Estimates for ideal, clean interfaces

ML-estimated r2SCAN+rVV10 run on Pm-3m HoHg(110) on I4/mmm ZrAl3(001) finished: interfacial work of separation = 2.3 J/m^2